Calculated results with some random noise added

bixbyite indium oxide in #206, He diffusing interstitially, net charge 0
functional: approximate r2SCAN
energy barrier for three-dimensional migration: 0.29 eV